Estimates, from a fitted model

# ML-estimated effective mass of electrons [m0]; ML-estimated band gap [eV]; ML-estimated Debye temperature Θ_D [K]; ML-estimated energy of formation [eV/atom]
Na0.95Cs0.05Br | 0.355, 6.9, 209, -1.88
PdBr | 0.80, 1.3, 158, -0.36
BaO3Sr | 0.80, 3.9, 315, -2.54
indium(III) chloride | 0.60, 5.1, 166, -1.40
BeSiAs2 | 0.378, 1.7, 457, -0.29
Zn4MgSe5 | 0.156, 2.9, 266, -0.99
Sr0.97C0.03HfN2 | 0.345, 1.7, 452, -1.61
Pb0.79Ge0.21Se | 0.076, 0.31, 169, -0.44